ML estimates for materials that may not exist (not calculations).

Compound  Symmetry  Case  Functional  Remark  Result
Sn$_{13}$V$_{4}$  C2/m, No. 12  Sn hopping between interstitial positions, path: the easiest  ML-r²SCAN on a learned potential's paths  -  migration barrier 0.33 eV
ordered AlSb$_{0.5}$As$_{0.5}$  I-42d, No. 122  missing As atom (v$_{\mathrm{As}}$), in the growth regime where the defect forms most readily  ML-r²SCAN+rVV10 with HSE06 band edges  further charges may be stable  formation energy with Fermi level in mid gap 2.91 eV
Fd-3m ZnGa2O4(100) on Fd-3m ZnRh2O4(110)  -  -  ML-r²SCAN+rVV10 with HSE06 band edges  -  valence offset (film less substrate) -2.01 eV
TlBH$_{4}$  P4$_{2}$/nmc, No. 137  (102) surface plane, from the bulk band edges  ML-HSE06 hybrid DFT  -  ionization energy 6.73 eV
amorphous Si37Ga7Te47Se9  -  -  ML-r²SCAN+D3  a learned potential made the glass  predicted gap without tail states 1.45 eV
Pt$_{2}$MnSe$_{6}$  C2/m, No. 12  -  an ML model of a calculation of effective masses (r²SCAN on HSE06's structure, without spin-orbit coupling)  -  mean hole mass 0.84 mₑ
ordered Mg$_{0.5}$Cd$_{0.25}$Zn$_{0.25}$S  I-42m, No. 121  -  ML-r2SCAN meta-GGA  -  shear modulus 22.6 GPa
hexagonal Ru (10-11) deposited on orthorhombic SrCaGe (001)  -  -  ML-r²SCAN+rVV10 with HSE06 band edges  this method failed a lab check  electron barrier 0.46 eV
GaZnCuS$_{3}$  P2$_{1}$, No. 4  -  ML-r2SCAN meta-GGA  -  static permittivity 9.2
ordered Tl$_{2}$Si$_{0.5}$Ge$_{0.5}$S$_{3}$  I4mm, No. 107  Tl/Ge site exchange, charge: 0  ML-r2SCAN meta-GGA  -  energy to exchange two nearby atoms 2.00 eV
film of monoclinic Ir$_{4}$Si$_{5}$ (001) on tetragonal Ta$_{5}$Ge$_{3}$ (110)  -  -  ML-r²SCAN+rVV10  this method failed a lab check  work of separation 4.17 J/m²
Cu$_{2}$BiSe$_{3}$  Cc, No. 9  -  ML-r²SCAN+rVV10  -  energy of formation -0.19 eV/atom